Estimates from a network trained on simulations for real and hypothetical materials (not simulated directly):

With ML-r²SCAN with HSE06 band edges, we obtain for the N_S defect in palladium monosulfide (PdS) (P42/m) (remark: further charges may be stable) a (0/-1) charge transition level above the VBM of 0.66 eV. With ML-DD-RSH-CAM, we obtain for the Li_Cd defect in cadmium germanium diarsenide (CdGeAs2) (I-42d) (remark: further charges may be stable) a (0/-1) charge transition level above the VBM of 0.00 eV. With ML-HSE, we obtain for the Cu_Zn defect in Zn2GaPN4 (I-4) (remark: further charges may be stable) a (0/-1) charge transition level above the VBM of 1.85 eV. With ML-HSE, we obtain for the V_Mg defect in MgBeSe2 (I-42d) (remark: further charges may be stable) a (0/-1) charge transition level above the VBM of 1.16 eV. Calculations on the F_O defect in YCuO2 (R-3m) with ML-HSE (remark: further charges may be stable) yield a (0/-1) charge transition level above the VBM of 2.79 eV. Calculations on the N_Se defect in GeCoSe (P21) with ML-HSE (remark: further charges may be stable) yield a (0/-1) charge transition level above the VBM of 0.30 eV. Calculations on the v_V defect in fergusonite-type yttrium vanadate with ML-r²SCAN with HSE06 band edges (remark: further charges may be stable) yield a (0/-1) charge transition level above the VBM of 2.53 eV. With ML-r²SCAN with HSE06 band edges, we obtain for the C_P defect in Hg2Ge2AsP3 (C2) (remark: further charges may be stable) a (0/-1) charge transition level above the VBM of 0.01 eV. Calculations on the Al_Ge defect in Cs8Rb4Sn3Ge24 (C2/c) with ML-DD-RSH-CAM (remark: further charges may be stable) yield a (0/-1) charge transition level above the VBM of 0.74 eV. Calculations on Cu on Pb's site in Cu4PbGe2S7 (Cc) with ML-r²SCAN with HSE06 band edges (remark: further charges may be stable) yield a (0/-1) charge transition level above the VBM of 0.10 eV. With ML-HSE, we obtain for the C_N defect in barium diazide (Ba(N3)2) (P21/m) (remark: further charges may be stable) a (0/-1) charge transition level above the VBM of 1.76 eV. With ML-HSE, we obtain for the Mg_Sc defect in Sc4In2O9 (P-3c1) (remark: further charges may be stable) a (0/-1) charge transition level above the VBM of 0.65 eV. With ML-HSE, we obtain for the V_F defect in NaAg3SbP3F24 (P-4m2) (remark: further charges may be stable) a (0/-1) charge transition level above the VBM of 2.43 eV. Calculations on the N_Te defect in Al3Te5 (P-1) with ML-r²SCAN+rVV10 with HSE06 band edges (remark: further charges may be stable) yield a (0/-1) charge transition level above the VBM of 0.21 eV. With ML-r²SCAN with HSE06 band edges, we obtain for Sb on Se's site in ZnSe (P63mc) (remark: further charges may be stable) a (0/-1) charge transition level above the VBM of 0.87 eV. With ML-HSE, we obtain for the Al_Ge defect in CaGe4O9 (C2) (remark: further charges may be stable) a (0/-1) charge transition level above the VBM of 1.13 eV. Calculations on the Li_Sr defect in SrGaTaO5 (C2/c) with ML-DD-RSH-CAM (remark: further charges may be stable) yield a (0/-1) charge transition level above the VBM of 2.11 eV. With ML-r²SCAN with HSE06 band edges, we obtain for the Ir_In defect in NiInAlO4 (Cmcm) (remark: further charges may be stable) a (0/-1) charge transition level above the VBM of 3.08 eV. Calculations on the V_N defect in NaLiCN2 (Immm) with ML-HSE (remark: further charges may be stable) yield a (0/-1) charge transition level above the VBM of 4.48 eV. With ML-HSE, we obtain for Li on Zn's site in Cu2ZnSiTe2S2 (C2) (remark: further charges may be stable) a (0/-1) charge transition level above the VBM of 0.07 eV. Calculations on Ga on Ge's site in GeS2 (Fdd2) with ML-HSE (remark: further charges may be stable) yield a (0/-1) charge transition level above the VBM of 0.82 eV. With ML-r²SCAN+rVV10 with HSE06 band edges, we obtain for the Ga_P defect in ScGa7P12 (P63mc) (remark: further charges may be stable) a (0/-1) charge transition level above the VBM of 0.49 eV. With ML-r²SCAN+rVV10 with HSE06 band edges, we obtain for Mg on Y's site in YBiSe3 (R3m) (remark: further charges may be stable) a (0/-1) charge transition level above the VBM of 0.01 eV. Calculations on the Al_Ge defect in Ba2GeTe2Se2 (P21/m) with ML-HSE (remark: further charges may be stable) yield a (0/-1) charge transition level above the VBM of 0.20 eV. With ML-r²SCAN+rVV10 with HSE06 band edges, we obtain for La on Na's site in KNa2TaSe4 (Ama2) (remark: further charges may be stable) a (0/-1) charge transition level above the VBM of 2.84 eV. Calculations on the W_In defect in Bi4Sc3InO16 (P2) with ML-r²SCAN with HSE06 band edges (remark: further charges may be stable) yield a (0/-1) charge transition level above the VBM of 2.51 eV. With ML-r²SCAN+rVV10 with HSE06 band edges, we obtain for the V_Se defect in Ag2GaBiSe4 (I-4) (remark: further charges may be stable) a (0/-1) charge transition level above the VBM of 0.94 eV. With ML-HSE, we obtain for the N_O defect in calcium dioxide (CaO2) (Pa-3) (remark: further charges may be stable) a (0/-1) charge transition level above the VBM of 3.08 eV. With ML-r²SCAN+rVV10 with HSE06 band edges, we obtain for the H_i defect in tungsten sulfide selenide (WSeS) (R3m) (remark: further charges may be stable) a (0/-1) charge transition level above the VBM of 1.32 eV. With ML-r²SCAN with HSE06 band edges, we obtain for the N_Se defect in Ba2B4Se13 (P21/c) (remark: further charges may be stable) a (0/-1) charge transition level above the VBM of 0.83 eV. With ML-r²SCAN with HSE06 band edges, we obtain for the V_O defect in yttrium oxide chloride (YOCl) (P4/nmm) (remark: further charges may be stable) a (0/-1) charge transition level above the VBM of 6.06 eV. Calculations on the V_Se defect in K2ZnSiSe3S (P2) with ML-HSE (remark: further charges may be stable) yield a (0/-1) charge transition level above the VBM of 3.08 eV.